Estimates for ideal, clean interfaces

1. cubic Cu (110)/cubic Nb3Pt (110): estimated r²SCAN+rVV10 work of separation W_sep 4.34 J/m^2
2. cubic VN (100)/orthorhombic LaLuO3 (001): estimated r²SCAN+rVV10 (remark: this method failed a lab check: work of separation) work of separation W_sep 1.43 J/m^2
3. hexagonal Co (0001)/tetragonal CuAu (110): estimated r²SCAN+rVV10 work of separation W_sep 3.29 J/m^2
4. cubic TmIn3 (110)/cubic MgSe2 (110): estimated r²SCAN+rVV10 (remark: this method failed a lab check: work of separation) work of separation W_sep 1.97 J/m^2
5. cubic SrMg (110)/SiC (110) (F-43m): estimated r²SCAN+rVV10 (remark: this method failed a lab check: work of separation) work of separation W_sep 2.14 J/m^2
6. hexagonal TaB2 (10-11)/tetragonal InPS4 (100): estimated r²SCAN+rVV10 (remark: this method failed a lab check: work of separation) work of separation W_sep 1.19 J/m^2
7. orthorhombic TaB (010)/tetragonal CaWO4 (001): estimated r²SCAN+rVV10 (remark: this method failed a lab check: work of separation) work of separation W_sep 2.11 J/m^2
8. Cu (111) in contact with HfO2 (001) (tetragonal zirconia type): estimated r²SCAN+rVV10 (remark: this method failed a lab check: a work of adhesion's change between two substrates) work of separation W_sep 0.85 J/m^2
9. Au (001) in contact with Sr-terminated cubic perovskite-type SrVO3 (001): estimated r²SCAN+rVV10 (remark: this method has passed no lab check, and failed one on pairs that react) work of separation W_sep 1.26 J/m^2
10. trigonal SrMg2As2 (10-11)/orthorhombic BaI2 (001): estimated r²SCAN+rVV10 work of separation W_sep 0.33 J/m^2
11. Zn (0001) in contact with wurtzite-type GaN (10−10): estimated r²SCAN+rVV10 (remark: this method failed its lab check) work of separation W_sep 1.32 J/m^2
12. monoclinic MoO2 (010)/trigonal MgO2H2 (0001): estimated r²SCAN+rVV10 (remark: this method failed a lab check: work of separation) work of separation W_sep 0.81 J/m^2
13. hexagonal Ti (0001)/trigonal Ti3O (0001): estimated r²SCAN+rVV10 work of separation W_sep 4.69 J/m^2
14. AgMg(110) on Zr-ended Zr2SnC(0001) (211 MAX structure): estimated r²SCAN+rVV10 (remark: this method has passed no lab check, and failed one on pairs that react) work of separation W_sep 2.72 J/m^2
15. Pt (001) in contact with Mo-terminated A15-type Mo3Si (110): estimated r²SCAN+rVV10 (remark: this method has passed no lab check, and failed one on pairs that react) work of separation W_sep 5.58 J/m^2
16. cubic TbMg (110)/monoclinic LuNbO4 (010): estimated r²SCAN+rVV10 (remark: this method failed a lab check: work of separation) work of separation W_sep 1.44 J/m^2
17. monoclinic GdTaO4 (001)/cubic Sr3BiN (100): estimated r²SCAN+rVV10 work of separation W_sep 1.41 J/m^2
18. cubic Au (111)/cubic KHgF3 (100): estimated r²SCAN+rVV10 (remark: this method failed a lab check: work of separation) work of separation W_sep 1.06 J/m^2
19. Ca(001) on LaAlO3(11−20) (rhombohedral perovskite structure): estimated r²SCAN+rVV10 (remark: this method failed a lab check: a work of adhesion's change between two substrates) work of separation W_sep 1.11 J/m^2
20. rhombohedral B13C2 (0001)/cubic Na (111): estimated r²SCAN+rVV10 work of separation W_sep 1.94 J/m^2
21. P21/c Pd7Se2(001) on R-3 CaSnO3(10-14): estimated r²SCAN+rVV10 (remark: this method failed a lab check: work of separation) work of separation W_sep 1.03 J/m^2
22. orthorhombic Pd2B (101)/orthorhombic LaYO3 (110): estimated r²SCAN+rVV10 (remark: this method failed a lab check: work of separation) work of separation W_sep 1.15 J/m^2
23. P-421m BaS3(001) on P4/mmm K2PdCl4(201): estimated r²SCAN+rVV10 work of separation W_sep 0.23 J/m^2
24. tetragonal Co2B (101)/cubic TiN (100): estimated r²SCAN+rVV10 work of separation W_sep 2.36 J/m^2